* Pd$_2$Ga/GaAs (110) stack: ML-r²SCAN with HSE06 band edges (remark: this method failed a lab check) φ$_{Bn}$ 0.7 eV
* Rh$_2$P/AlN (0001) stack: ML-r²SCAN with HSE06 band edges (remark: this method failed a lab check) φ$_{Bn}$ 2.2 eV
* Zr$_2$Ag/3C-SiC (110) stack: ML-r²SCAN with HSE06 band edges (remark: this method failed a lab check) φ$_{Bn}$ 0.4 eV
* Cr$_2$AlC/4H-SiC (0001) stack: ML-r²SCAN with HSE06 band edges (remark: this method failed a lab check) φ$_{Bn}$ 1.2 eV
* RhGa/InGaAs$_2$ (001) stack: ML-r²SCAN with HSE06 band edges (remark: this method failed a lab check) φ$_{Bn}$ 0.0 eV
* HfOs/Si (111) stack: ML-r²SCAN with HSE06 band edges (remark: this method failed a lab check) φ$_{Bn}$ 0.4 eV
* PdGa/AlGaN$_2$ (0001) stack: ML-r²SCAN with HSE06 band edges (remark: this method failed a lab check) φ$_{Bn}$ 1.9 eV
* HfH$_2$/Cd$_2$SeTe (110) stack: ML-r²SCAN with HSE06 band edges (remark: this method failed a lab check) φ$_{Bn}$ -0.3 eV
* NiSi/c-BN (001) stack: ML-r²SCAN with HSE06 band edges (remark: this method failed a lab check) φ$_{Bn}$ 3.0 eV
* GdSi2 on ZnO(10-10): ML-r²SCAN with HSE06 band edges (remark: this method failed a lab check; 4f levels left out) φ$_{Bn}$ -0.3 eV
* Be5Au on AlGaN2(10-10): ML-r²SCAN with HSE06 band edges (remark: this method failed a lab check) φ$_{Bn}$ 1.5 eV
* TiRu/Si (111) stack, with O segregation: ML-r²SCAN with HSE06 band edges (remark: this method failed a lab check) φ$_{Bn}$ 0.4 eV